Surrogate-model predictions for real and hypothetical materials (not first-principles results).

Compound & Symmetry & Theory & Spin-splitting energy ΔE (CB) [meV] \\
\hline
trigonal Sr$_{2}$CdMgO$_{2}$Te$_{2}$ & P3m1, trigonal & ML-r2SCAN+SOC & 1.4 \\